Estimates for ideal, clean interfaces

Pm-3m LaMg(100) on Pnma Ni2Si(100) by ML-estimated r²SCAN+rVV10 -> work of separation per unit area 3.33 J m-2